# Properties predicted by machine learning for possibly hypothetical materials (not simulated directly)

- orthorhombic scandium oxybromide (ScOBr) in Pnma, #62: ML-r²SCAN and r²SCAN+rVV10 high-frequency dielectric constant 3.93
- orthorhombic Ac2AgSbSe5 in Pnma, #62: ML-r2SCAN high-frequency dielectric constant 10.1
- orthorhombic Rb2AgSb in Cmcm, #63: ML-r²SCAN and r²SCAN+rVV10 high-frequency dielectric constant 6.18
- orthorhombic MnGeTeO6 in Pna21, #33: ML-r²SCAN+U and HSE06 high-frequency dielectric constant 3.93
- tetragonal GaMnTeO6 in P42nm, #102: ML-r²SCAN+U and HSE06 high-frequency dielectric constant 4.79
- KSc(SeO3)2 in Pnma: ML-HSE06 high-frequency dielectric constant 2.98
- Fr2Ni2(SO4)3 in P213: ML-HSE06 high-frequency dielectric constant 2.70
- orthorhombic CaY2S4 in Cmcm, #63: ML-HSEsol high-frequency dielectric constant 5.41
- orthorhombic KSi2LaO6 in P212121, #19: ML-HSE06 high-frequency dielectric constant 2.75
- CaRuF6 in R-3: ML-r²SCAN and HSE06 high-frequency dielectric constant 2.22
- SrYCuS3 in Cmcm: ML-r2SCAN ε_elec from r2SCAN 5.95
- monoclinic NaGdPdO3 in C2/m, #12: ML-HSE06 high-frequency dielectric constant 4.63
- rhombohedral Al4Co6O15 in R3, #146: ML-HSE06 high-frequency dielectric constant 5.11
- monoclinic YNiSiP7 in Pc, #7: ML-r2SCAN ε_elec from r2SCAN 15.9
- triclinic Ba6Ti2In2Pb5O23 in P-1, #2: ML-r2SCAN high-frequency dielectric constant 5.61
- monoclinic Tl(OH)2F in C2, #5: ML-r2SCAN ε_elec from r2SCAN 3.70
- monoclinic ZnScGaO4 in P21/m, #11: ML-r²SCAN and r²SCAN+rVV10 high-frequency dielectric constant 4.02
- orthorhombic RbAg2VSe4 in Ama2, #40: ML-r2SCAN ε_elec from r2SCAN 6.00
- Sb3AsSe3 in P42/m: ML-r²SCAN and r²SCAN+rVV10 high-frequency dielectric constant 16.5
- orthorhombic BaSnSb2S6 in Pmn21, #31: ML-HSE06 high-frequency dielectric constant 7.41
- monoclinic Fe2Ti3O8 in C2/m, #12: ML-HSE06, on the structure from r²SCAN+U high-frequency dielectric constant 5.13
- MgMoO4 in P21/c: ML-r2SCAN high-frequency dielectric constant 3.07
- orthorhombic Mn6Cr3Ga2O15 in Cmme, #67: ML-HSE06, on the structure from r²SCAN+U HSE06 electronic dielectric constant 4.33
- monoclinic Ba2(PO4)F in P21/c, #14: ML-HSE06 high-frequency dielectric constant 2.68